Approximate values from a learned model for possibly hypothetical materials (not first-principles results).

Q: What does ML-r2SCAN meta-GGA give for Ti4InSnPd2Pb (space group P4/nmm)?
A: The unscreened plasma frequency is 2.74 eV.

Task: estimate the ML-r2SCAN meta-GGA result for the C9H10AsNO4 (010) surface (space group Cc).
Answer: IP 6.02 eV